Machine-learning estimates, not calculations

crystal	space group	case	theory	remark	result
monoclinic HfO2	-	As_Hf-F_i complex	ML-estimated HSE06	shallow levels aren't counted	thermodynamic charge transition level (0/-2) from the valence band 3.48 eV
bulk 2H-MoS2	-	Cl_S substitutional defect immediately neighbouring the Si-on-Mo substitution	ML-estimated HSE06	shallow levels aren't counted	thermodynamic 0/-1 level above the valence band 0.26 eV
hafnon, HfSiO4	-	sodium in place of one hafnium atom next to rhenium in place of one hafnium atom	surrogate HSE06	shallow levels aren't counted	ε(-4/-6) referenced to the valence band edge 7.11 eV
wurtzite GaN	-	Ge at a site normally held by Ga adjacent to an interstitial Be atom	ML-predicted HSE06	shallow levels aren't counted	+3/+1 ionization level above the VBM 2.68 eV
rutile SnO2	P42/mnm	complex of In replacing a Sn atom and P substituting for Sn	ML-predicted HSE06	shallow levels aren't counted	thermodynamic +1/0 level above the valence band 0.48 eV
4H-SiC	-	first-neighbour pair formed by a single Si atom replacing C and Sb substituting for C	estimated HSE06	shallow levels aren't counted	position of the +3/+2 level above the VBM 0.12 eV
c-Si	-	complex of an interstitial lithium atom and an interstitial vanadium atom	estimated HSE06	shallow levels aren't counted	transition level above valence band (+2/+1) 0.53 eV
Hf0.5Zr0.5O2 in hafnia's polar orthorhombic form, with Hf and Zr in alternate (001) planes	-	As_Hf-Sr_Hf complex	ML-HSE06	shallow levels aren't counted	ε(-3/-5) above the valence band maximum 5.08 eV
beta-Ga2O3	C2/m	Na on the Ga sublattice and As at a site normally held by O on neighbouring sites	estimated HSE06	shallow levels aren't counted	+1/-1 level relative to the VBM 2.69 eV
bixbyite In2O3	-	Ga_In-Lu_In complex	estimated HSE06	shallow levels aren't counted	thermodynamic charge transition level (+1/0) from the valence band 0.35 eV
germanium	-	Au-on-Ge substitution next to the Te_Ge substitutional defect	ML-estimated HSE06	shallow levels aren't counted	ε(+1/0) referenced to the valence band edge 0.22 eV
InGaZnO4	P2/m	substitutional B on the Ga site next to the Hf-on-In substitution, an ordered alloy	surrogate HSE06	shallow levels aren't counted	+2/+1 level, VBM-referenced 0 eV